Approximate values: calculated results with some random noise added.

We report the approximate r²SCAN transition level above valence band (+1/0) for a pair made of a vacancy on the Ca sublattice and an Y dopant on a Ca site in fluorite CaF2 (remark: the host may rearrange around Y_Ca–v_Ca(+1)) as 0.6 eV.
The approximate HSE06 + SOC result for the hole barrier from the first layer into the second of an In0.125Al0.0625Ga0.8125As0.125Sb0.875/In0.375Al0.625As0.1875Sb0.8125 heterostructure, pseudomorphic on InP0.8125Sb0.1875(110) is 0.28 eV.
Checked the approximate HSE06 segregation energy (from the interior of Si0.5Ge0.5) for Li_i at the Si0.5Ge0.5/Si(111) heterointerface (1.95×10¹⁴ per cm²) (remark: the alloy is an ordered stand-in) and got 0.01 eV.
Our approximate r²SCAN+rVV10 estimate of the work of separation for monoclinic CoGe(001)/tetragonal Sr3Ti2O7(001) (remark: this method failed a lab check: work of separation) is 1.50 J/m².
Result for a MoTe2/PtS2 van der Waals heterostructure, approximate r²SCAN+rVV10 with HSE06 band edges level, electron barrier from the lower sheet into the upper: 0.22 eV.
With approximate r²SCAN+rVV10 with HSE06 band edges, the electron barrier from the lower sheet into the upper for a Cu2WS4/HfNBr van der Waals heterostructure is 0.33 eV.
In the approximate r²SCAN with HSE06 band edges description of GaN(0001) with a Pd overlayer (remark: this method failed its lab check), the electron barrier is 1.84 eV.
For a system consisting of the Ge/Si(111) heterojunction with Cl incorporated interstitially at the interface (1.95×10¹⁴ per cm²) (remark: another sort of site lies lower), the approximate HSE06 energy relative to the main interface site (as an interstitial, in the interior of Si) is 0.3 eV.
Property: valence offset (film less substrate); system: a hexagonal MoTe2(0001)/trigonal Hf2N2S(0001) heterostructure; approximate r²SCAN+rVV10 with HSE06 band edges value: about -0.12 eV.
Going by approximate r²SCAN, the energy relative to the main interface site (in place of Si, in the second atomic layer of Si) for substitutional C on Ge or Si sites at the Si/Si0.75Ge0.25(001) heterointerface (1.66×10¹⁴ per cm²) (remark: the alloy is an ordered stand-in) should be about 0.0 eV.
The value we adopt for the approximate r²SCAN lowest energy found relative to the nearest pair (charge 0, 4.57 Å apart) of a pair made of a N dopant on an O site and an Al dopant on a Zn site in wurtzite ZnO (P63mc, no. 186) is 0.29 eV.
Density functional theory with approximate r²SCAN+rVV10 with HSE06 band edges puts the valence offset (film less substrate) for P63mc AlN(11-20) on Fd-3m Ca2Ta2O7(100) at -0.7 eV.
Q: What is the approximate HSE06 transition level below conduction band (0/-2) for a pair made of a F dopant on an O site and an Al dopant on a Ge site in α-quartz GeO2 (P3121, no. 152) (remark: Al_Ge–F_O(-2) is lower with its parts further apart)? A: about -0.33 eV.
Approximate r²SCAN predicts the energy relative to the main interface site (as an interstitial, in the interior of InP) for Cu as an interstitial at the interface of In0.5Ga0.5As on InP(001) (1.43×10¹⁴ per cm²) to be about 0.02 eV.
The approximate HSE06 result for the binding energy (positive if they attract) (between neutral defects) of Zn on Sn's site next to Zn on Sn's site in rutile SnO2 (P42/mnm) (remark: the host may rearrange around Zn_Sn–Zn_Sn(0)) is 1.5 eV.
The approximate r²SCAN result for the energy relative to the main interface site (in place of Ge, in the first atomic layer of Ge) of C in place of Ge at the interface of GaAs on Ge(110) (1.46×10¹⁴ per cm²) is about 0.0 eV.
With the approximate HSE06 functional, the binding energy (positive if they attract) (S_N(0) + Si_Al(+1) + e⁻ → S_N–Si_Al(0)) for S on N's site next to Si on Al's site in wurtzite AlN (P63mc) works out to about 2.11 eV.
